Estimated by a model fitted to DFT

ML-estimated r2SCAN+rVV10 gives tetragonal Ti4O5(001) deposited on cubic HfW2(111) a work of separation of 3.47 J/m².
ML-estimated r2SCAN+rVV10 predicts that a Cu3Au(111) coating on strontium molybdate (001) (remark: this method failed a lab check: a work of adhesion's change between two substrates) has a work of separation of 0.59 J/m².
ML-estimated r2SCAN+rVV10 predicts that monoclinic lutetium tantalate (010) deposited on tetragonal strontium tungstate (112) has a work of separation of 1.08 J/m².
ML-estimated r2SCAN+rVV10 gives cubic gallium arsenide (100) deposited on cubic carbon(100) a work of separation of 3.6 J/m².
ML-estimated r2SCAN+rVV10 gives orthorhombic cobalt monoboride (001) deposited on cubic MgAg(110) a work of separation of 2.93 J/m².
ML-estimated r2SCAN+rVV10 predicts that cubic germanium(110) deposited on tetragonal Ba2ZnN2(001) has a work of separation of 0.99 J/m².
ML-estimated r2SCAN+rVV10 gives A15 tungsten(100) deposited on cubic barium telluride (100) (remark: this method failed a lab check: work of separation) a work of separation of 1.67 J/m².
ML-estimated r2SCAN+rVV10 gives hafnium oxide (010) (Pbca) deposited on rhombohedral ZnPdF6(01-12) a work of separation of 1.66 J/m².
ML-estimated r2SCAN+rVV10 gives R-3m Bi4Se3(0001) on Im-3m V(100) a work of separation of 2.85 J/m².
ML-estimated r2SCAN+rVV10 predicts that P63/mmc Ru2B3(10-10) on R32 Ni3Se2(01-12) has a work of separation of 1.81 J/m².
ML-estimated r2SCAN+rVV10 gives CsCl-type PrMg(100) deposited on hexagonal Nb4AlC3(0001) a work of separation of 2.77 J/m².
ML-estimated r2SCAN+rVV10 gives B1 terbium monotelluride (100) deposited on L12 TmIn3(110) a work of separation of 1.1 J/m².